Estimated by a model fitted to DFT

At the ML-estimated r2SCAN+rVV10 level, hexagonal LaCu2(0001) with a cubic YbPd(111) overlayer shows a work of separation W_sep of 2.81 J m⁻². According to ML-estimated r2SCAN+rVV10, P-3m1 Sb2Te(0001) on Pm-3m CoAl(111) has a work of separation W_sep of 2.83 J m⁻². According to ML-estimated r2SCAN+rVV10, the LiGaO2(100)/Rh(111) interface (remark: this method failed a lab check: a work of adhesion's change between two substrates) has a work of separation W_sep of 2.07 J m⁻². At the ML-estimated r2SCAN+rVV10 level, rhombohedral PtCoO2(0001) with a cubic HoTl(100) overlayer shows a work of separation W_sep of 5.92 J m⁻².